Q: What does ML-r²SCAN with HSE06 band edges give for a NbRh/Ga2AsP(001) Schottky contact (remark: this method failed a lab check)?
A: The electron barrier is 1.0 eV.